Rough figures, taken from calculations and perturbed at random

F at a site normally held by O as a nearest neighbour of a single Sc atom replacing Zr in monoclinic ZrO2 (P21/c) was studied in approximate HSE06, where its binding energy of the neutral pair equals 4.27 eV.